compound & symmetry & method & result \\
\hline
YAu3Zn2 & P6/mmm & ML-DFT (r2SCAN) & imaginary part of the interband dielectric function at 1.25 eV 19.4 \\
WN2 & P42/mnm & ML-DFT (r2SCAN) & DOS at the Fermi level 0.116 per eV per atom \\
Ni8AsSe2 & C2/m & ML-DFT (r2SCAN) & color coordinate L* 78.7 \\
La3Al4Sn5GeIr5 & P21/m & ML-DFT (r2SCAN) & Fermi-level DOS including spin-orbit effects 0.394 per eV per atom \\